ML estimates (not first-principles results)

InTi3 (space group I4/mmm) by ML-r2SCAN => interband contribution to ε2 at 1 eV 35.5